Formula	Symmetry	Theory	Remark	Result
MgHfF6	R-3	ML-HSE06	-	high-frequency dielectric constant ε∞ 1.96
monolayer MoSi2N4 on Nb(100)	-	ML-r²SCAN+rVV10 with HSE06 band edges	this method failed a lab check	φBn -0.04 eV
Y4SnBi2	I-42d	ML-r²SCAN+rVV10	-	B0 62 GPa
1L MoSe2 supported on NiSi2(111)	-	ML-r²SCAN+rVV10 with HSE06 band edges	this method failed a lab check	φBn 0.70 eV